Output of a DFT surrogate (not first-principles results).

When Ti3B2S2 [P-6m2] is calculated with ML-HSE06, the estimated band gap is 0.00 eV. When Ca4Sr2La2Co4O15 [Cc] is calculated with ML-r²SCAN+U, the conduction-band effective mass is 11.3 m0.